At the ML-DFT (r2SCAN) level, orthorhombic La3Mg3Cu4W2 intermetallic [Pmmm] shows a real part of the dielectric function at 633 nm of -6. According to ML-DFT (r2SCAN), tetragonal Sr2Au4Sn3Ge (strontium gold tin germanide) [P-4m2] has a real part of the dielectric function at 633 nm of -6. According to ML-DFT (r2SCAN), orthorhombic Zr5Zn4Al intermetallic [Fmmm] has a real part of the dielectric function at 633 nm of 4. According to ML-DFT (r2SCAN), orthorhombic TiMo2 intermetallic [Pnma] has a real part of the dielectric function at 633 nm of -2. According to ML-DFT (r2SCAN), monoclinic LaFe2Ga2B (lanthanum iron gallium boride) [P2/c] has a real part of the dielectric function at 633 nm of 4. According to ML-DFT (r2SCAN), orthorhombic ScCoV4 intermetallic [Pmma] has a real part of the dielectric function at 633 nm of 1. According to ML-DFT (r2SCAN), tetragonal Sc5AlGe2 (scandium aluminum germanide) [P4/nnc] has a real part of the dielectric function at 633 nm of 0. According to ML-DFT (r2SCAN), orthorhombic VOs3Mn4 intermetallic [Pmmm] has a real part of the dielectric function at 633 nm of 5. At the ML-r2SCAN+rVV10 level, tetragonal PbSc2Mo2O (lead scandium molybdenum oxide) [P4/mmm] shows a real part of the dielectric function at 633 nm of 6. At the ML-DFT (r2SCAN) level, ZnRh2Ir [Cmcm] shows a real part of the dielectric function at 633 nm of -15. According to ML-DFT (r2SCAN), trigonal SrCaCu2P2 (strontium calcium copper phosphide) [P-3m1] has a real part of the dielectric function at 633 nm of 18. At the ML-DFT (r2SCAN) level, cubic AgO2 (silver oxide) [Pa-3] shows a real part of the dielectric function at 633 nm of -2. At the ML-DFT (r2SCAN) level, monoclinic Ta2RhS (tantalum rhodium sulfide) [P21/m] shows a real part of the dielectric function at 633 nm of 5. At the ML-DFT (r2SCAN) level, cubic VMo intermetallic [Pm-3m] shows a real part of the dielectric function at 633 nm of -1. At the ML-DFT (r2SCAN) level, orthorhombic Rh5ZnGa2 intermetallic [Immm] shows a real part of the dielectric function at 633 nm of -9. At the ML-DFT (r2SCAN) level, hexagonal Mg3IrIn3 intermetallic [P63/mmc] shows a real part of the dielectric function at 633 nm of -10. At the ML-DFT (r2SCAN) level, cubic Ca2NiPdH6 (calcium nickel palladium hydride) [Fm-3m] shows a real part of the dielectric function at 633 nm of -2. According to ML-DFT (r2SCAN), CaTm2Zn2 [Cmcm] has a real part of the dielectric function at 633 nm of -1. According to ML-DFT (r2SCAN), hexagonal ZrZn2 intermetallic [P6222] has a real part of the dielectric function at 633 nm of -1. According to ML-r2SCAN+rVV10, trigonal Li4Pr12AlBi3 intermetallic [P-3m1] has a real part of the dielectric function at 633 nm of -1. At the ML-DFT (r2SCAN) level, monoclinic Zr6Sm3ON2 [C2/m] shows a real part of the dielectric function at 633 nm of 0. At the ML-DFT (r2SCAN) level, tetragonal Hf2CuGa5 intermetallic [P4/mmm] shows a real part of the dielectric function at 633 nm of 9. According to ML-DFT (r2SCAN), trigonal Sc9In21Co4Cu2 intermetallic [P-3m1] has a real part of the dielectric function at 633 nm of 0. According to ML-DFT (r2SCAN), tetragonal LaAg2Sn5IrPt [I4/mmm] has a real part of the dielectric function at 633 nm of -1.